Q: What does ML-HSE06 give for SrLa3Br3CrO12 (space group R3)?
A: The estimated energy band gap is 2.16 eV.

Task: estimate the ML-HSE06 result for Ge₂H₈F₂CuN₄O₂ (space group Iba2).
Answer: estimated energy band gap 4.21 eV

Task: estimate the ML-HSE06 result for Cu3SiO5 (space group I-42m).
Answer: estimated energy band gap 3.15 eV

Q: What does ML-HSE06 give for C16H17NGe3S (space group P-1)?
A: The estimated energy band gap is 3.51 eV.

Task: estimate the ML-HSE06 result for ZrZn3Si3Cl19 (space group P2/m).
Answer: estimated energy band gap 1.96 eV

Q: What does ML-HSE06 give for Ta₆V₃As₂RhO₂₇ (space group Cc)?
A: The estimated energy band gap is 2.72 eV.

Q: What does ML-HSE06 give for CaZnS2 (space group P3m1)?
A: The estimated energy band gap is 3.00 eV.

Q: What does ML-HSEsol give for GaAlSi2As2 (space group P63mc)?
A: The estimated energy band gap is 1.49 eV.

Task: estimate the ML-HSE06 result for Cs11BaScZr5As12 (space group P1).
Answer: estimated energy band gap 1.47 eV

Q: What does ML-HSE06+D3 give for Sr₂ScGaRhF₁₃ (space group P1̄)?
A: The estimated energy band gap is 4.57 eV.

Task: estimate the ML-HSE06 result for Be₂CdSe₃ (space group P3m1).
Answer: estimated energy band gap 2.71 eV

Q: What does ML-HSE06 give for RaSrHfO₄ (space group I4mm)?
A: The estimated energy band gap is 4.98 eV.

Q: What does ML-HSE06 give for Cs2CdPdRuPb (space group P21/c)?
A: The estimated energy band gap is 0.30 eV.

Q: What does ML-HSE06 give for SrPbHgO₂Cl₂ (space group Cm)?
A: The estimated energy band gap is 3.92 eV.

Task: estimate the ML-HSE06+D3 result for Al₄Tl₂S₄O₃ (space group P6₃mc).
Answer: estimated energy band gap 3.14 eV

Task: estimate the ML-HSE06 result for Sr3MgH4O4F4 (space group P-1).
Answer: estimated energy band gap 6.55 eV

Q: What does ML-HSE06 give for Ta₃SBr₆Cl (space group P3m1)?
A: The estimated energy band gap is 1.58 eV.

Task: estimate the ML-HSE06 result for Bi₂NaSe (space group P6₃/mmc).
Answer: estimated energy band gap 0.00 eV

Q: What does ML-HSE06 give for CsAg₃O₄ (space group Pm3̄n)?
A: The estimated energy band gap is 0.00 eV.

Q: What does ML-HSE06 give for NaLiCdSiS₄ (space group Pc)?
A: The estimated energy band gap is 3.94 eV.

Task: estimate the ML-HSE06 result for AuVMoO₆ (space group P1̄).
Answer: estimated energy band gap 2.11 eV

Task: estimate the ML-HSE06+D3 result for HgGa₄As₄Te (space group R3m).
Answer: estimated energy band gap 0.66 eV

Task: estimate the ML-HSE06 result for CuTeF6 (space group C2/c).
Answer: estimated energy band gap 3.19 eV

Q: What does ML-HSE06 give for LaAgPoO (space group P4/nmm)?
A: The estimated energy band gap is 1.56 eV.

Task: estimate the ML-HSE06 result for C₁₆H₂₀Gd₂O₂₀S₂ (space group P1̄).
Answer: estimated energy band gap 4.38 eV

Q: What does ML-HSE06 give for SnMn₃(PO₄)₄ (space group Pm)?
A: The estimated energy band gap is 1.47 eV.

Task: estimate the ML-HSE06 result for Nb₄SbO₈(PO₄)₃ (space group Fm3̄m).
Answer: estimated energy band gap 3.96 eV

Task: estimate the ML-HSEsol result for BaCa₂MgO₄ (space group Cmmm).
Answer: estimated energy band gap 4.18 eV

Q: What does ML-HSE06 give for Tl₂HfO₃ (space group Cmcm)?
A: The estimated energy band gap is 2.68 eV.

Task: estimate the ML-HSE06 result for Rb₂Zn₃SiP₄ (space group C222).
Answer: estimated energy band gap 1.18 eV

Task: estimate the ML-GW (G0W0 from r2SCAN) result for BaInSF (space group P4/nmm).
Answer: estimated energy band gap 1.93 eV

Task: estimate the ML-HSE06 result for Co2TeO6 (space group P-31m).
Answer: estimated energy band gap 3.37 eV